YSn2P2 (I4/mmm), (001) surface by ML-r²SCAN -> surface energy γ 0.34 J/m²
Sr4MnCo3S8 (P21/c), (100) surface by ML-r²SCAN -> IP 4.16 eV
tetragonal Cu6AgPb (#115) by ML-r2SCAN+rVV10 -> formation enthalpy 0.14 eV per atom
interface of MgSSe (Se fraction 0.6875) with InAlAs (In fraction 0.125), coherently strained to (001)-oriented GaAs by ML-HSE06 + spin-orbit coupling (remark: this method failed a lab check) -> ΔE_c (second layer relative to the first layer) -0.09 eV
amorphous La0.7Al0.3O1.09N0.27/GaN interface by ML-r2SCAN with hybrid band edges (remark: a learned potential made the glass; this method failed a lab check) -> ΔE_c (insulator relative to the semiconductor) 1.36 eV
amorphous Y72Si16Al12 oxide by ML-HSE06 (remark: a learned potential made the glass) -> predicted bandgap energy with band tails included 5.20 eV
amorphous SiO2/HfO2 interface modified by an oxide layer of 50 at.% Eu and 50 at.% Mo on a cation basis by ML-r²SCAN (remark: a learned potential made the glass; this method failed a lab check; the HfO2 is largely crystalline) -> V_t shift -0.309 V
orthorhombic calcium orthosilicate (Ca2SiO4) (#62), silicon self-interstitial by ML-HSE06 (remark: further charges may be stable) -> (+/0) CTL above the VBM 4.65 eV
tetragonal Ca2GaSbO6 (#87), missing oxygen atom by ML-DD-RSH-CAM (remark: further charges may be stable) -> (0/-) CTL above the VBM 5.28 eV
monoclinic ZnCd2Cu3Sb3S6 (#4) by ML-r²SCAN -> rigidity modulus 22.5 GPa
monoclinic Hf2Pt3Al9 (#15) by ML-r2SCAN, quasi-harmonic to first order -> mean linear thermal expansion coefficient at room temperature from r2SCAN 8.7 ×10⁻⁶ K⁻¹
Mg4Cu4Sn3Ge (P-43m) by ML-r²SCAN -> rigidity modulus 38.8 GPa
Ba2Ca3MgIn12O24 (P212121) by ML-r²SCAN -> hole eff. mass 6.1 m₀
TiAl3/InAs(001) by ML-r2SCAN with HSE06 band edges (remark: this method failed a lab check) -> n-type barrier height -0.48 eV
β-wolfram, dilute Ni solute by ML-r²SCAN -> solution energy relative to the elemental solute 0.68 eV
SrHfO3/Ba0.5Sr0.5Zr0.75Sn0.25O3 on KTaO3(001) by an ML model of a dielectric-dependent hybrid + spin-orbit coupling (remark: this method failed a lab check) -> ΔE_v (first layer relative to the second layer) 0.06 eV